Properties predicted by machine learning for real and hypothetical materials

ML-r2SCAN meta-GGA predicts that Cr2Pt3Si6Sn10V4 (Cm, monoclinic) has a cohesive energy of 4.26 eV/atom.
ML-r2SCAN meta-GGA predicts that CaNSr (P3m1, trigonal) has a cohesive energy of 3.67 eV/atom.
ML-r2SCAN meta-GGA gives Na2PdS3Sb (P63mc, hexagonal) a cohesive energy of 3.31 eV/atom.
ML-r2SCAN+rVV10 predicts that BrCY (C2/m, monoclinic) has a cohesive energy of 5.85 eV/atom.
ML-r2SCAN meta-GGA predicts that Cl6Sn2Zn (P1, triclinic) has a cohesive energy of 2.93 eV/atom.
ML-r2SCAN meta-GGA gives As3Be2SbSi2 (Pmma, orthorhombic) a cohesive energy of 3.69 eV/atom.
ML-r2SCAN meta-GGA gives thallium(III) oxide (R-3, rhombohedral) a cohesive energy of 3.21 eV/atom.
ML-r2SCAN meta-GGA gives Cd2HgSiTe4 (I-42m, tetragonal) a cohesive energy of 2.31 eV/atom.
ML-r2SCAN+rVV10 gives As2Rb2S6Sn (P31, trigonal) a cohesive energy of 3.41 eV/atom.
ML-r2SCAN meta-GGA gives Co19Lu15S14 (R3m, rhombohedral) a cohesive energy of 5.15 eV/atom.
ML-r2SCAN meta-GGA gives CaNbNiPd (Amm2, orthorhombic) a cohesive energy of 4.53 eV/atom.
ML-r2SCAN meta-GGA predicts that BRh3O6 (C2/m) has a cohesive energy of 5.21 eV/atom.
ML-r2SCAN meta-GGA predicts that C4ScTi4 (P-1, triclinic) has a cohesive energy of 6.84 eV/atom.
ML-r2SCAN meta-GGA gives AgAs2H2InSr2 (P-4m2, tetragonal) a cohesive energy of 3.10 eV/atom.
ML-r2SCAN meta-GGA predicts that Ce3CuNiTe (Fm-3m, cubic) has a cohesive energy of 4.47 eV/atom.
ML-r2SCAN+rVV10 predicts that In2SrRbTe4 (C2) has a cohesive energy of 3.20 eV/atom.